Estimated by a model fitted to DFT

| crystal | symmetry | case | method | remark | result |
|---|---|---|---|---|---|
| diamond cubic silicon | Fd-3m | Cl_i–Pt_Si | ML-predicted HSE06 | - | binding energy (positive if they attract) (between neutral defects) 1.46 eV |
| 4H-silicon carbide | P63mc | defect pair of a vanadium atom occupying a silicon lattice site and a hydrogen atom occupying a carbon lattice site | surrogate HSE06 | shallow levels aren't counted | transition level above valence band (+1/0) 0.33 eV |
| InGaZnO4 | P2/m | Cd on Ga's site next to La on Ga's site, an ordered alloy | ML-predicted HSE06 | - | binding energy (positive if they attract) (Cd_Ga(0) + La_Ga(0) → Cd_Ga–La_Ga(0)) 0.25 eV |
| gallium antimonide-I | - | Te_Sb–Nb_Ga | ML-predicted HSE06 | - | binding energy (positive if they attract) (Fermi level at the valence band's top) 0.21 eV |
| zinc-blende InP | F-43m | Nb on In's site next to interstitial Na | estimated HSE06 | shallow levels aren't counted | transition level above valence band (+3/+2) 0.39 eV |
| InGaAs2 | P-4m2 | Ru migration by the interstitial mechanism, ordered zinc-blende, charge +2 | ML-predicted r2SCAN | - | migration barrier 0.85 eV |
| C54 titanium disilicide | - | vacancy-assisted diffusion of substitutional lanthanum on silicon sites | ML-estimated r2SCAN | - | migration barrier 2.08 eV |
| beta-gallium oxide | - | Be_Ga–B_Ga | estimated HSE06 | shallow levels aren't counted | transition level above valence band (0/-1) 1.37 eV |
| wurtzite gallium nitride | - | defect pair of vanadium in an interstitial position and beryllium in an interstitial position | ML-estimated HSE06 | shallow levels aren't counted | transition level above valence band (+1/0) 3.08 eV |
| θ-Al2O3 | C2/m | Fe on Al's site next to Si on Al's site | surrogate HSE06 | - | binding energy (positive if they attract) (Fe_Al(+1) + Si_Al(+1) → Fe_Al–Si_Al(+2)) -0.47 eV |
| diamond-cubic germanium | - | tellurium hopping between interstitial positions, 1+ charge state | ML-estimated HSE06 | - | migration barrier 1.44 eV |
| zinc-blende GaAs | F-43m | Li on Ga's site next to interstitial H | ML-HSE06 | - | binding energy (positive if they attract) (between neutral defects) 2.37 eV |